# A fitted model's guesses for materials that may not exist (not calculations)

With ML-hybrid DFT (HSE06), we obtain for BaCu$_{2}$Ru (space group #63) a predicted band gap of 0.00 eV.
With ML-hybrid DFT (HSE06), we obtain for CsBa$_{2}$Ni$_{2}$Ca$_{2}$H$_{5}$S$_{4}$ (space group #139) a predicted band gap of 2.20 eV.
Calculations on Li2CdTiO4 (space group P4122) with ML-hybrid DFT (HSE06) yield a predicted band gap of 4.36 eV.
With ML-hybrid DFT (HSE06), we obtain for Ba$_{4}$Al$_{2}$ZrTeO$_{12}$ (space group #12) a predicted band gap of 4.03 eV.
Calculations on LiAcCu$_{2}$F$_{8}$ (space group #97) with ML-hybrid DFT (HSE06) yield a predicted band gap of 5.51 eV.
Calculations on disodium tin trioxide (space group #15) with ML-hybrid DFT (HSE06) yield a predicted band gap of 4.33 eV.
Calculations on NaNd(SO$_{4}$)$_{2}$ (space group #2) with ML-hybrid DFT (HSE06) (remark: 4f levels left out) yield a predicted band gap of 7.66 eV.
With ML-hybrid DFT (HSE06), we obtain for Nd$_{3}$InSe$_{6}$ (space group #18) (remark: 4f levels left out) a predicted band gap of 1.27 eV.
Calculations on Zn3CrN4 (space group I-42m) with ML-hybrid DFT (HSE06) yield a predicted band gap of 1.97 eV.
With ML-HSE06 with spin-orbit coupling, we obtain for BaSrBiPbO4 (space group P321) a predicted band gap of 0.79 eV.
Calculations on Ag$_{6}$ZnBe$_{2}$Si$_{3}$S$_{12}$ (space group #82) with ML-hybrid DFT (HSE06) yield a predicted band gap of 3.22 eV.
With ML-hybrid DFT (HSE06), we obtain for Cs$_{2}$MgCeS$_{4}$ (space group #164) a predicted band gap of 2.23 eV.
Calculations on Pd$_{3}$(BF$_{4}$)$_{2}$F$_{4}$ (space group #15) with ML-HSE06+D3 yield a predicted band gap of 3.31 eV.
Calculations on NaCa4InAs4 (space group Cm) with ML-hybrid DFT (HSE06) yield a predicted band gap of 1.19 eV.
With ML-hybrid DFT (HSE06), we obtain for Rb5Fe3Se7 (space group C2/m) a predicted band gap of 2.06 eV.
With ML-hybrid DFT (HSE06), we obtain for RbKSnO3 (space group C2/c) a predicted band gap of 3.75 eV.
Calculations on Ag$_{2}$CuPoBr$_{6}$ (space group #1) with ML-hybrid DFT (HSE06) yield a predicted band gap of 1.39 eV.
With ML-DD-RSH-CAM, we obtain for tristrontium dinitride (space group #62) a predicted band gap of 1.76 eV.
With ML-DD-r2SCANH, we obtain for AlPaO4 (space group P4/mmm) a predicted band gap of 4.31 eV.
With ML-evGW0, we obtain for BONH2 (space group P21/c) a predicted band gap of 8.72 eV.
With ML-hybrid DFT (HSE06), we obtain for MoPPd (space group #2) a predicted band gap of 0.00 eV.
With ML-hybrid DFT (HSE06), we obtain for Mg$_{2}$As (space group #70) a predicted band gap of 0.04 eV.
Calculations on Ga$_{4}$SiTe$_{3}$ (space group #65) with ML-hybrid DFT (HSE06) yield a predicted band gap of 0.00 eV.
Calculations on V$_{4}$Co$_{5}$Re$_{2}$Ge$_{3}$W$_{3}$ (space group #65) with ML-GW (G₀W₀@HSE06) yield a predicted band gap of 0.15 eV.